ML estimates for possibly hypothetical materials (not simulated directly):

## AcCa3B4SbH18 (Cmcm)
ML-DFT-HSE06 results
predicted VBM–CBM gap: 3.44 eV

## NaAg2NbBr8 (sodium silver niobium bromide) (P-1)
ML-DFT-HSE06 results
predicted VBM–CBM gap: 0.88 eV

## Li2CaMg2Si2 (lithium calcium magnesium silicide) (R-3m)
ML-DFT-HSE06 results
predicted VBM–CBM gap: 0.19 eV

## Ca5Pb3Zr8O24 (calcium lead zirconium oxide) (R3)
ML-DFT-HSE06 results
predicted VBM–CBM gap: 4.65 eV

## C14H18CuIN4S2 (C2/c)
ML-DFT-HSE06 results
predicted VBM–CBM gap: 3.32 eV

## Cd3In2Te6 (cadmium indium telluride) (C2)
ML-GW (G0W0 from r2SCAN) results
predicted VBM–CBM gap: 1.69 eV

## Na3InCr2Se6 (sodium indium chromium selenide) (C2/m)
ML-DFT-HSE06 results
predicted VBM–CBM gap: 1.84 eV

## C2H4NaO6P (P2/c)
ML-GW (G0W0 from r2SCAN) results
predicted VBM–CBM gap: 9.24 eV

## SnGe3S4 (Pm)
ML-DFT-HSE06 results
predicted VBM–CBM gap: 1.51 eV

## FeZn2Ge2SeO8 (P2)
ML-GW (G0W0 from r2SCAN) results
predicted VBM–CBM gap: 2.27 eV

## IrCuPt intermetallic (C2)
ML-DFT-HSE06 results
predicted VBM–CBM gap: 0.00 eV

## SnCu3Y3Ge2Te9 (R3c)
ML-DFT-HSE06 results
predicted VBM–CBM gap: 1.02 eV

## N10H18O4 (P-1)
ML-DFT-HSE06 results
predicted VBM–CBM gap: 5.33 eV

## W6Ag4AlTm3O26 (C2/m)
ML-GW (G0W0 from r2SCAN) results
remark: 4f levels left out
predicted VBM–CBM gap: 4.33 eV

## ZrAl2Ge2 (P63/mmc)
ML-DFT-HSE06 results
predicted VBM–CBM gap: 0.00 eV

## K3Tl2CrInIr2Cl15 (P-3m1)
ML-DFT-HSE06 results
predicted VBM–CBM gap: 2.79 eV

## YZn3As3 (yttrium zinc arsenide) (P63/mmc)
ML-DFT-HSE06 results
predicted VBM–CBM gap: 0.73 eV

## CaSrSeS (R3m)
ML-DFT-HSE06 results
predicted VBM–CBM gap: 3.07 eV

## Cs5TlSe4 (cesium thallium selenide) (Pmmn)
ML-G0W0 with spin-orbit coupling results
predicted VBM–CBM gap: 2.95 eV

## NaYbYS3 (sodium ytterbium yttrium sulfide) (C2/m)
ML-DFT-HSE06 results
predicted VBM–CBM gap: 1.24 eV

## VW4Se10 (vanadium tungsten selenide) (R3m)
ML-DFT-HSE06 results
predicted VBM–CBM gap: 0.22 eV

## HgNa2SiO4 (I-4)
ML-DFT-HSE06 results
predicted VBM–CBM gap: 3.07 eV

## C13H14Cl2N4OZn (P2/c)
ML-DFT-HSE06 results
predicted VBM–CBM gap: 3.97 eV

## MnFr4AsO8 (Cmmm)
ML-DFT-HSE06 results
predicted VBM–CBM gap: 2.28 eV